Values estimated by a neural network for known or invented materials.

Sc<sub>6</sub>Ge<sub>2</sub>VS<sub>6</sub> in P3m1 | ML-DFT-HSE06 | predicted band gap 0.0 eV
Cu<sub>2</sub>CaGeO<sub>4</sub> in P3m1 | ML-DFT-HSE06 | predicted band gap 2.0 eV
SrCaTa<sub>2</sub>Al<sub>6</sub>Cu<sub>7</sub>O<sub>23</sub> in P-1 | ML-DFT-HSE06 | predicted band gap 3.5 eV
Ag2MgF8 in C2/m | ML-DFT-HSE06 | predicted band gap 3.1 eV
CaNi<sub>5</sub>Si<sub>3</sub> in Cmcm | ML-DFT-HSE06 | predicted band gap 0.0 eV
TaTi<sub>7</sub>Ge<sub>2</sub>P<sub>3</sub>O<sub>28</sub> in R-3 | ML-DD-r²SCANH with spin-orbit coupling | predicted band gap 5.0 eV
MgCr<sub>6</sub>FeHgSe<sub>12</sub> in F-43m | ML-DFT-HSE06 | predicted band gap 0.7 eV
CsFeAg2SnSe5 in Cc | ML-DFT-HSE06 | predicted band gap 1.5 eV
NiInRh2O6 in #129 | ML-DFT-HSE06 | predicted band gap 0.0 eV
Tl<sub>2</sub>MnGaO<sub>6</sub> in P1 | ML-DFT-HSE06 | predicted band gap 1.0 eV
Ti<sub>2</sub>ON<sub>2</sub> in P1 | ML-DFT-HSE06 | predicted band gap 2.0 eV
Rb<sub>2</sub>CsTlCl<sub>6</sub> in P2<sub>1</sub>/c | ML-DFT-HSE06 | predicted band gap 3.8 eV